crystal & symmetry & functional & result \\
\hline
ZnLaCuTe3 & Pnma & ML-r2SCAN+rVV10 & elastic shear modulus 20.5 GPa \\
yttrium orthoaluminate (001) (orthorhombic perovskite structure)–silver(111) interface & - & ML-r2SCAN+rVV10 with HSE06 band edges & φ_Bn 3.61 eV \\